Approximate values from a learned model (not first-principles results).

At the ML-r2SCAN level, Sr3As4IrO (space group C2/m) shows an absorptive part ε2 of the complex permittivity for 633 nm light of 8.4.
At the ML-r²SCAN+rVV10 shifted to the HSE06 gap level, Cs24Ba2GeTe7As6 (space group R-3) shows a static index of refraction (electronic only) of 2.32.
At the ML-r2SCAN level, Hf4Al2Fe8Bi3 (space group C2/m) shows a second-order elastic constant C11 of 165 GPa.
At the ML-HSE06+SOC level, Al0.875Ga0.125As0.5625P0.4375/Ga0.8125In0.1875P on a (001) Si0.25Ge0.75 substrate shows a predicted energy gap of In0.1875Ga0.8125P of 1.82 eV.